1. SrAl2S4 (Cccm, no. 66): ML-r²SCAN+rVV10 hole effective mass mp* 1.2 mₑ
2. Rb2Zr2O5 (Cmce, no. 64): ML-DFT-r2SCAN ε∞ (r2SCAN) 3.3
3. amorphous niobium hafnium oxide (Hf/(Nb+Hf) = 0.14): ML-r²SCAN+rVV10 (remark: a learned potential made the glass) energy of formation from the elements -3.0 eV/atom
4. ZrTiO4 (P2/c, no. 13), chlorine-on-oxygen substitution (ClO): ML-r²SCAN with HSE06 band edges (remark: further charges may be stable) (+/0) thermodynamic transition level above the valence band edge 4.0 eV
5. Be3Sn2O7 (Cmc21, no. 36): ML-DFT-r2SCAN ΔEf -2.3 eV/atom
6. Ta7B4Ge4 (Immm, no. 71): ML-DFT-r2SCAN shear modulus 140 GPa
7. Ga2Sn5Br2O7 (P-1): ML-DFT-HSE06 estimated bandgap energy 2.4 eV
8. ScNb (I4/m): ML-r²SCAN+rVV10 ωp 3.2 eV